Estimated by a model fitted to DFT

thorium monotelluride (110) [Pm-3m] covered by TbHg(100) [Pm-3m] by surrogate r2SCAN+rVV10 -> separation work 2.03 J/m2
KNdTe2(10-11) [R-3m] covered by calcium sulfide (100) [Fm-3m] by surrogate r2SCAN+rVV10 -> separation work 0.27 J/m2
Cu2CdSiS4(010) [Pmn21] covered by bismuth vanadate (11-1) [C2/c] by surrogate r2SCAN+rVV10 -> separation work 0.42 J/m2
P4/mmm TiAl(110) on Fdd2 PtF4(010) by surrogate r2SCAN+rVV10 (remark: this method failed a lab check: work of separation) -> separation work 5.58 J/m2
cesium hexafluorogermanate (110) [Fm-3m] covered by Cu2CdGeTe4(001) [I-42m] by surrogate r2SCAN+rVV10 -> separation work 0.19 J/m2
nickel carbide (11-23) [R-3c] covered by molybdenum dioxide (100) [P42/mnm] by surrogate r2SCAN+rVV10 -> separation work 1.86 J/m2
Pbcn FeAl3Si2(001) on P63/mmc NiAs(10-10) by surrogate r2SCAN+rVV10 -> separation work 2.37 J/m2
Nb5N6(10-10) [P63/mcm] covered by lanthanum monotelluride (100) [Fm-3m] by surrogate r2SCAN+rVV10 -> separation work 2.27 J/m2
xenon(100) [Fm-3m] covered by yttrium tetraboride (001) [P4/mbm] by surrogate r2SCAN+rVV10 (remark: this method failed a lab check: work of separation) -> separation work 0.3 J/m2
I4/mmm WSi2(001) on I4/mcm Ir3Si(001) by surrogate r2SCAN+rVV10 -> separation work 5.21 J/m2
dicobalt boride (101) [I4/mcm] covered by platinum manganese (001) [P4/mmm] by surrogate r2SCAN+rVV10 -> separation work 4.01 J/m2
triiron silicide (110) [Fm-3m] covered by Co2MnGe(110) [Fm-3m] by surrogate r2SCAN+rVV10 -> separation work 5.03 J/m2
gadolinium titanate (100) [Fd-3m] covered by lanthanum monotelluride (100) [Fm-3m] by surrogate r2SCAN+rVV10 (remark: this method failed a lab check: work of separation) -> separation work 1.33 J/m2
NiAl(110) on Si-ended Mo5Si3(110) (W5Si3 structure) by surrogate r2SCAN+rVV10 (remark: this method has passed no lab check, and failed one on pairs that react) -> ideal work of separation (W_sep) 2.85 J/m2
iridium monosilicide (011) [Pnma] covered by Y3Ge4(001) [Cmcm] by surrogate r2SCAN+rVV10 -> separation work 2.78 J/m2
gadolinium tantalate (001) [P2/c] covered by potassium(100) [Im-3m] by surrogate r2SCAN+rVV10 (remark: this method failed a lab check: work of separation) -> separation work 0.79 J/m2
Fm-3m Al(100) on F-43m LiZnP(110) by surrogate r2SCAN+rVV10 (remark: this method failed a lab check: work of separation) -> separation work 0.98 J/m2
R-3m PtTe(0001) on Pmn21 AgCd2GaS4(100) by surrogate r2SCAN+rVV10 (remark: this method failed a lab check: work of separation) -> separation work 0.38 J/m2
SrTiN2(001) [P4/nmm] covered by cobalt sulfarsenide (010) [Pca21] by surrogate r2SCAN+rVV10 -> separation work 0.87 J/m2
P63/mmc NiSb(10-11) on P63/mmc Er(10-10) by surrogate r2SCAN+rVV10 -> separation work 3.41 J/m2
molybdenum disulfide (0001) [P63/mmc] covered by dysprosium chloride (010) [Cmcm] by surrogate r2SCAN+rVV10 -> separation work 0.19 J/m2
platinum(II) sulfide (001) [P42/mmc] covered by lanthanum antimonide (100) [Fm-3m] by surrogate r2SCAN+rVV10 (remark: this method failed a lab check: work of separation) -> separation work 0.84 J/m2
P-3m1 Sb2Te(0001) on P-3m1 HfS2(0001) by surrogate r2SCAN+rVV10 (remark: this method failed a lab check: work of separation) -> separation work 0.28 J/m2
Ir4Si5(001) [P21/m] covered by Zr5Te4(100) [I4/m] by surrogate r2SCAN+rVV10 -> separation work 1.42 J/m2